All results below come from a machine-learned surrogate that estimates what the named method would give; none is a calculation or measurement. Some random noise has been added.

The entry for the dopant-decorated vacancy Ga3V in diamond-cubic Ge (Fd-3m) with interstitial Ni attached (remark: all defects neutral) records the surrogate HSE06 stepwise interstitial binding energy as 2.7 eV.
Method: surrogate r2SCAN; property: interfacial segregation energy (energy at the preferred interface site, taking the semiconductor interior as zero); structure: one Li atom in an interstitial position sitting between the TaPt2 film and the silicon(001) surface (remark: an idealized interface); value: -0.8 eV.
For interstitial Hf next to interstitial Ta in zinc-blende GaSb (F-43m), the surrogate HSE06 pairing energy (positive if bound) for neutral pair from neutral constituents is about 0.66 eV.
Going by surrogate r2SCAN, the work of separation after relaxation for a film of ruthenium aluminide (110) on niobium monoboride (111) with 2/3 ML of S at the interface (remark: not checked against measurements) should be about 1.20 J/m2.
Within surrogate HSE06, the binding energy E_b (isolated defects minus complex) for neutral defects for the N_{Ge}–Ga_{Si} pair in zinc-blende Si0.5Ge0.5 (F-43m, cubic, ordered alloy phase) comes to 1.90 eV.
Method: surrogate r2SCAN; property: segregation energy (minimum dopant energy over interface sites minus its energy within the semiconductor); structure: N at an interstitial site at the interface of YCu5 (relaxed from COD 2106139) on silicon(001) (remark: an idealized interface); value: about -2.8 eV.
